Note: every value here is a machine-learned estimate of the named method's result; none was calculated or measured. Some random noise has been added.

The surrogate r²SCAN data give the bulk-to-interface segregation energy for substitutional carbon on the Si site at the interface of Er₃Si₅ on Si(110) (remark: an idealized interface) as about -0.82 eV.
For the complex binding energy (neutral defects, positive if bound) for the Hf(i)–Zr(Si) pair in diamond cubic Si, the surrogate HSE06 value is about 1.3 eV.
If surrogate HSE06 is used for Cu on a lattice site adjacent to Ti on a lattice site in diamond cubic elemental silicon, the resulting Eb for neutral pair from neutral constituents (> 0 is attractive) is 1.3 eV.
Question: For Si on Ge's site next to Zn on Ge's site in diamond-cubic Ge (Fd-3m), what is the binding energy (positive if they attract) (between neutral defects) in surrogate HSE06? Answer: 0.4 eV.
For Pb(111) bonded to AlPO₄(10-12) with a sheet density of 9.6e14 boron atoms per cm² in between (remark: this method failed a lab check: a work of adhesion's change between two substrates), the work of separation (relaxed separated slabs minus the joined interface, per unit area, with the impurity on its preferred side) expected from surrogate r²SCAN+rVV10 is 0.3 J/m².
For a system consisting of the carbon interstitial at the interface of Ge(111) with an overlayer of CoSi (remark: an idealized interface), the surrogate r²SCAN interfacial segregation energy is -1.7 eV.
Q: What is the surrogate HSE06 complex binding energy (neutral defects, isolated defects minus complex) for interstitial Nb next to interstitial Ni in zinc-blende GaSb (F-43m)? A: about 0.9 eV.
[surrogate HSE06] The binding energy (neutral pair from neutral constituents, positive = bound) for substitutional ruthenium complexed with the titanium interstitial (Ru_Ge–Ti_i) in diamond-cubic Ge (Fd-3m, no. 227) is 2.2 eV.
Density functional theory with surrogate r²SCAN puts the dopant segregation energy (best interface site relative to the semiconductor interior, negative if the interface is preferred) for an interstitial boron atom at an interface site in the TaB₂/SiGe(110) stack (remark: an idealized interface) at -2.60 eV.
System: tin substituting for Si sitting between the NbH₂ film and the Si(110) surface (remark: an idealized interface); functional: surrogate r²SCAN; segregation energy (negative when the best interface site is more stable than a site inside the semiconductor): -0.1 eV.
The short answer is that the surrogate HSE06 neutral-interstitial binding energy for Ge containing an interstitial copper atom attached to a vacancy decorated with one Si on adjacent substitutional sites is 3.45 eV.
The entry for the In(101)/Hf-terminated HfB₂(0001) junction incorporating a sheet density of 7.8e14 manganese atoms per cm² (remark: this method has passed no lab check, and failed one on pairs that react) records the surrogate r²SCAN+rVV10 relaxed work of separation as 2.9 J/m².
The table lists the surrogate HSE06 binding energy for neutral pair from neutral constituents (> 0 is attractive) for the Zn–W complex (Zn_Ge–Wᵢ) in diamond-cubic Ge as 1.7 eV.
Surrogate HSE06 predicts the total binding energy (neutral cluster relative to all its separate neutral parts, positive if bound) for the dopant-decorated vacancy C2BV in Si-I to be 1.4 eV.
Density functional theory with surrogate HSE06 puts the binding energy (neutral defects, isolated defects minus complex) for a platinum–tellurium defect pair (Pt_i–Te_O) in sinoite (Si2N2O) at 0.5 eV.
Next is interstitial iron at the interface of SiGe(001) with an overlayer of a-Ti₀.₈B₀.₂O₁.₆₃N₀.₁₈ (remark: an idealized interface; a learned potential made the glass), where surrogate r²SCAN puts the segregation energy (minimum dopant energy over interface sites minus its energy within the semiconductor) at -0.1 eV.
The predicted E_bind (neutral pair from neutral constituents, positive if bound) for a pair made of H on the P site and a Cr interstitial defect in gallium monophosphide, using surrogate HSE06, is about 2.7 eV.
Density functional theory with surrogate r²SCAN puts the solute segregation energy (energy with the dopant at its preferred interface site less that with it in the semiconductor) for substitutional bismuth at the interface of Ru on SiGe(001) (remark: an idealized interface) at -0.6 eV.
